ML-HSE06 hybrid DFT gives C8H12Cu2O8P2 in P21/c an estimated E_gap of 3.62 eV.

ML-r2SCAN meta-GGA gives a-Ge₅₃Si₂₅Se₂₂ (at.%) (remark: a learned potential made the glass) a dielectric constant κ (static) of 17.5.

ML-r2SCAN meta-GGA predicts that Th3Se2S in Immm has a bulk modulus B0 of 107 GPa.

ML-r2SCAN meta-GGA gives Th₂PuCSeO₄ in Cmcm a bulk modulus B0 of 118 GPa.

ML-r2SCAN+rVV10 predicts that a-Al₀.₈₆Sr₀.₁₄O₀.₇₉N₀.₄₃ (remark: a learned potential made the glass) has an energy of formation of -2.53 eV/atom.

ML-HSE06 hybrid DFT predicts that In₄Zr₂N₃Co₃ in Cm has an estimated E_gap of 0.00 eV.

ML-HSE06 hybrid DFT predicts that Kᵢ in Mg₂K₃F₇ in I4/mmm (remark: further charges may be stable) has a trap level Et − Ev (0/+) of 8.57 eV.

ML-HSE06 hybrid DFT gives LaPdCrO6 in P-31c an electronic dielectric constant of 6.67.

ML-r2SCAN meta-GGA predicts that the (21-34) facet of SnMgTlCsO₄ in R3 (from the bulk band edges) has an ionisation energy of 5.13 eV.

ML-r2SCAN meta-GGA gives SnNiTa in F-43m a Drude plasma frequency of 3.74 eV.

ML-r2SCAN meta-GGA gives Co₆Ir in R-3 a Drude plasma frequency of 5.72 eV.

ML-r2SCAN meta-GGA predicts that the (010) surface of PrZnAgRh2 in Cmmm has a workfunction of 3.84 eV.

ML-r2SCAN+rVV10 predicts that AlGaAs₂(001) [zincblende (100)]/AgYTe₂(100), fit 2 (remark: this method failed a lab check) has an ideal work of separation of 0.39 J/m2.

ML-r2SCAN+rVV10 with HSE06 band edges gives As(Se) in BeCd₃Se₄ in P-43m (remark: further charges may be stable) a trap level Et − Ev (-/0) of 0.85 eV.

ML-r2SCAN+rVV10 predicts that a film of RuAl(110) on Ti-ended 211 MAX-type Ti₂SC(0001) (remark: this method failed a lab check) has an ideal work of separation of 4.76 J/m2.

ML-PBEsol with spin–orbit coupling predicts that Co₁₂InNb₆B₂P₈ in Cmmm has a room-temperature resistivity of 90 μΩ·cm.